Estimated by a model fitted to DFT

Cl on S's site next to Mg on W's site in bulk 2H-WS2 was studied in ML-predicted HSE06, where its binding energy evaluated at mid-gap equals 1.96 eV.